Surrogate-model predictions

monoclinic TaAs2(20-1) grown on FeB-type ZrGe(001) by surrogate r²SCAN+rVV10 -> work of separation 2 J/m²
orthorhombic Ta3S2(010) grown on orthorhombic YGe3(010) by surrogate r²SCAN+rVV10 -> work of separation 1.6 J/m²
hexagonal close-packed Os(10-11) grown on hexagonal YCu5(10-10) by surrogate r²SCAN+rVV10 -> work of separation 4.2 J/m²
cubic Ti2C(100) grown on tetragonal KGa3(112) by surrogate r²SCAN+rVV10 (remark: this method failed a lab check: work of separation) -> work of separation 2.1 J/m²
cubic V3Si(110) grown on cubic RuAl(110) by surrogate r²SCAN+rVV10 -> work of separation 4.7 J/m²
cubic SrPd2(111) grown on rhombohedral MgPdF6(0001) by surrogate r²SCAN+rVV10 (remark: this method failed a lab check: work of separation) -> work of separation 3.6 J/m²
C2/m Ta2Te3(20-1) on I222 Ag2BaSnS4(010) by surrogate r²SCAN+rVV10 (remark: this method failed a lab check: work of separation) -> work of separation 0.3 J/m²
orthorhombic Ti6Ge5(010) grown on orthorhombic NiGe(101) by surrogate r²SCAN+rVV10 -> work of separation 3.1 J/m²
cubic YZn(110) grown on tetragonal NbPd3(112) by surrogate r²SCAN+rVV10 -> work of separation 3.3 J/m²
P4/mmm Ba2Nb5O9(001) on F-43m GaSb(110) by surrogate r²SCAN+rVV10 (remark: this method failed a lab check: work of separation) -> work of separation 0.7 J/m²
tetragonal FePt(001) grown on chalcopyrite-type ZnSnSb2(100) by surrogate r²SCAN+rVV10 (remark: this method failed a lab check: work of separation) -> work of separation 2.7 J/m²
K(110) on HfO2(100) (polar orthorhombic hafnia type) by surrogate r²SCAN+rVV10 (remark: this method failed a lab check: a work of adhesion's change between two substrates) -> work of separation 0.8 J/m²
Fm-3m Pt(100) on P-3m1 Ge2As2Te5(0001) by surrogate r²SCAN+rVV10 (remark: this method failed a lab check: work of separation) -> work of separation 2.2 J/m²
B2 TbZn(110) grown on tetragonal TiAl3(101) by surrogate r²SCAN+rVV10 -> work of separation 2.7 J/m²
orthorhombic Te2SO7(110) grown on orthorhombic Sn2S3(001) by surrogate r²SCAN+rVV10 -> work of separation 0.3 J/m²
full-Heusler Co2FeAl(110) grown on tetragonal Mo5Si3(110) by surrogate r²SCAN+rVV10 -> work of separation 4.1 J/m²